compound & space group & case & theory & remark & result \\
\hline
CdPbOI$_2$ & P2$_1$/c, monoclinic & - & ML-r2SCAN & without LO-TO splitting & highest phonon wavenumber at q = 0 (without LO–TO splitting) 499 cm-1 \\
Mg$_2$GeS$_4$ & Cmcm, orthorhombic & - & ML-r2SCAN+D4 & - & estimated energy band gap 2.4 eV \\
CaBaF$_4$ & P$\bar{1}$, triclinic & - & ML-r2SCAN & - & ε$_∞$ (r2SCAN) 2.3 \\
Al$_2$Zn$_2$Se$_5$ & Cmc2$_1$, orthorhombic & at T = 300 K & ML-r2SCAN & - & isotope-pure lattice thermal conductivity (LTC) 6 W/(m K) \\
Ba3BeAg6Sn3Te6S7 & C2 & - & ML-r2SCAN+rVV10 & without LO-TO splitting & highest phonon wavenumber at q = 0 (without LO–TO splitting) 472 cm-1 \\
Al$_4$Ga$_4$Zn & I4/mmm, tetragonal & Ga/Zn site exchange, charge: 0 & ML-r2SCAN & - & antisite pair formation energy (nearby sites) -0.1 eV \\
melt-quenched amorphous Sn$_9$Ge$_{41}$Te$_{36}$Se$_{14}$ (at.%) & - & - & ML-r2SCAN+rVV10 & a learned potential made the glass & E 30 GPa \\
amorphous Zr37Si29Hf26La8 oxide & - & - & ML-r2SCAN+rVV10 & a learned potential made the glass & E 108 GPa \\